Machine-learning estimates, not calculations

When P4/mmm CuAu(101) on Cmce Ga(111) is calculated with ML-predicted r²SCAN+rVV10, the work of separation is 2.12 J/m². We ran ML-predicted r²SCAN+rVV10 on a film of YZn (100) on LaPb$_{3}$ (110) and found that its work of separation is 2.19 J/m². We ran ML-predicted r²SCAN+rVV10 on I4/mcm Ir3Si(001) on P42/mnm IrO2(110) and found that its work of separation is 2.71 J/m². We ran ML-predicted r²SCAN+rVV10 on a film of MnIr (110) on TmAu (110) and found that its work of separation is 3.34 J/m². When F-43m BAs(110) on C2/c Nb2O5(100) is calculated with ML-predicted r²SCAN+rVV10, the work of separation is 1.31 J/m². We ran ML-predicted r²SCAN+rVV10 on a film of ScNi$_{2}$ (110) on RbCl (110) (remark: this method failed a lab check: work of separation) and found that its work of separation is 0.8 J/m². When a film of ZrSiS (001) on Mo$_{2}$C (111) is calculated with ML-predicted r²SCAN+rVV10, the work of separation is 2.14 J/m². We ran ML-predicted r²SCAN+rVV10 on P63/mmc Be(10-10) on P42/mnm MgF2(101) (remark: this method failed a lab check: work of separation) and found that its work of separation is 0.73 J/m². We ran ML-predicted r²SCAN+rVV10 on I4/mmm VNi3(101) on Cmce Ga(001) and found that its work of separation is 3.93 J/m². When a film of Fe$_{2}$B (101) on BaSnO$_{3}$ (100) is calculated with ML-predicted r²SCAN+rVV10 (remark: this method failed a lab check: work of separation), the work of separation is 1.8 J/m². We ran ML-predicted r²SCAN+rVV10 on a film of Co$_{2}$FeAl (110) on Mo$_{3}$Al$_{2}$C (110) and found that its work of separation is 3.8 J/m². We ran ML-predicted r²SCAN+rVV10 on a film of TmTl (100) on IrGe (011) and found that its work of separation is 3.56 J/m².